Approximate values from a learned model (not calculations):

compound, space group, case, functional, remark, result
Cs2Ce2SeS3, P3m1, (0001) surface, ML-r2SCAN+rVV10, -, surface energy 0.42 J/m²
MnTaSe₄, C2/m, -, ML-HSE, -, predicted band gap 0.00 eV
Li₃Y₅Ga₃Ir₁₃Au₉, Cm, -, ML-r²SCAN, -, E_f -0.54 eV/atom
Ca₂ScNbO₆, P2₁/c, (111)-oriented surface, ML-r²SCAN, -, surface energy 1.31 J/m²
CoAl(110) on MgF2(101) (rutile structure), -, -, ML-r2SCAN+rVV10 with HSE06 band edges, -, n-type Schottky barrier height 3.13 eV
FePdTeO₆, P4₂nm, "substitutional Cl on the Te site, defect formation energy minimized over growth conditions", ML-r2SCAN with HSE06 band edges, further charges may be stable, ΔH_f (E_F = E_VBM + E_g/2) 2.23 eV
Zr₂AcFeO₆, R3, -, ML-HSE, -, predicted band gap 2.25 eV
HfNi₂Ga/GaN (10-10) Schottky contact, -, -, ML-r²SCAN, -, interfacial energy per unit area (γ_int) 0.73 J/m²
TaN/In₂AsP (001) Schottky contact, -, -, ML-r²SCAN, -, interfacial energy per unit area (γ_int) -0.43 J/m²
a-Al₂O₃–CdAu interface, -, -, ML-r²SCAN, a learned potential made the glass; this method failed a lab check, "Φ_m,eff 4.19 eV"
Ca₃AsN, Pm-3m, vacant Ca site, ML-DD-RSH-CAM, further charges may be stable, trap level E_t − E_v (0/−1) 0.04 eV
Hf₃Mn₂Fe₉Co₂, P4/mmm, -, ML-r²SCAN, -, predicted band gap 0.00 eV
PdTa₂Te₄, C2/m, -, ML-r²SCAN, -, bulk modulus K 71 GPa
CsK2CeF6, Pnma, -, ML-HSE, -, predicted band gap 4.10 eV
Ca₃SiO, Imma, "pair of Ca_Si and Si_Ca antisite defects, charge: 0", ML-r²SCAN, -, E_f (close antisite pair) 8.01 eV
ZrRhAu, P6₃/mmc, -, ML-r²SCAN, -, plasma energy 4.13 eV